Estimates for ideal, clean interfaces

We ran ML-predicted r2SCAN+rVV10 on Cr5B3(101) on a Li(110) substrate and found that its work of separation is 2.75 J/m².